ML estimates for real and hypothetical materials (not simulated directly):

When Ca2Se3O8 (C2/c) (at 300 K) is calculated with ML-r2SCAN+U, the lattice thermal conductivity along [001] is 1.14 W m-1 K-1.